TaN in contact with β-Ga2O3(100) by ML-r²SCAN -> specific interfacial energy -2.5 J m-2
ZrCr2 in contact with β-Ga2O3(010) by ML-r²SCAN -> specific interfacial energy -1.1 J m-2